Output of a DFT surrogate for real and hypothetical materials (not calculations):

Formula & Space group & Functional & Direct absorption edge (α = 1 μm⁻¹) [eV] \\
\hline
U3Cd4P4Br6O20 & Pnma & ML-r2SCAN shifted to the HSE06 gap & 3.11 \\